A fitted model's guesses (not first-principles results).

| Crystal | Symmetry | System | Theory | Ionization energy [eV] |
|---|---|---|---|---|
| NaNbS3 | Cmc21 | (010) face | ML-r2SCAN | 5.62 |